ML estimates for possibly hypothetical materials (not first-principles results).

We ran ML-r2SCAN+rVV10 on Ge–Te–Se glass (12 at.% Ge, 71 at.% Te and 17 at.% Se) (remark: a learned potential made the glass) and found that its mass per unit volume is 5.34 g/cm³.
We ran ML-HSE06 + SOC on the In0.4375Ga0.5625As0.9375Sb0.0625–In0.375Al0.125Ga0.5As heterointerface, strained to In0.3125Al0.6875As0.4375Sb0.5625 (001) (remark: this method failed a lab check) and found that its VBO (In0.4375Ga0.5625As0.9375Sb0.0625 − In0.375Al0.125Ga0.5As) is 0.08 eV.
When the (210) Cd2PbI6 surface in No. 136 is calculated with ML-r2SCAN+rVV10, the E_vac − E_VBM is 6.29 eV.
We ran ML-r2SCAN+rVV10 on the PtTe2/α-In2Se3 monolayer (tetrahedral In down) junction and found that its unrelaxed work of adhesion is 0.29 J m⁻².
When amorphous SiO2/HfO2 with an oxide layer of 75% B and 25% U is calculated with ML-r2SCAN (remark: a learned potential made the glass; this method failed a lab check; the HfO2 is largely crystalline), the ΔVT is -0.265 V.
When β-Al1.25Ga0.75O3/β-Al0.5Ga1.5O3 on β-In0.25Ga1.75O3(001) is calculated with an ML model of a dielectric-dependent hybrid + SOC (remark: this method failed a lab check), the CBO (β-Al0.5Ga1.5O3 − β-Al1.25Ga0.75O3) is -0.70 eV.
When the (10-10) WTa6N7 surface in No. 174 is calculated with ML-r2SCAN, the specific surface energy is 2.93 J m⁻².
We ran ML-r2SCAN with HSE06's shift on amorphous Hf50Mg46Mo4 oxide (remark: a learned potential made the glass; this method failed a lab check) and found that its predicted Tauc gap is 4.43 eV.
When Rh5AuSc6 in No. 65 is calculated with ML-r2SCAN, the formation energy is -0.99 eV/atom.
We ran ML-r2SCAN on the (110) RuU2B2 surface in No. 139 and found that its specific surface energy is 1.81 J m⁻².
When the Pd(111)/PtS2 monolayer junction is calculated with ML-r2SCAN+rVV10, the unrelaxed work of adhesion is 1.75 J m⁻².
When W–Te–Se–S glass (18 at.% W, 13 at.% Te, 53 at.% Se and 16 at.% S) is calculated with ML-r2SCAN+rVV10 (remark: a learned potential made the glass), the E is 22.8 GPa.
We ran ML-r2SCAN+rVV10 on the (102) Sc2Sb3 surface in No. 129 and found that its workfunction is 4.39 eV.
We ran ML-r2SCAN on Ni6ScSi4 in No. 187 and found that its formation energy is -0.68 eV/atom.
When Fm-3m SrF2(110) on Immm RbO(011) is calculated with ML-r2SCAN+rVV10 with HSE06 band edges, the VBO (SrF2 − RbO) is -5.18 eV.
We ran ML-r2SCAN+U on Pd3CoCu3O8 in No. 12 and found that its formation energy is -0.75 eV/atom.